Surrogate-model predictions

* I4$_{1}$/amd Sn(110)/I4/mcm Nb$_{5}$Ge$_{3}$(110): surrogate r2SCAN+rVV10 ideal work of separation (W$_{sep}$) 2.72 J m-2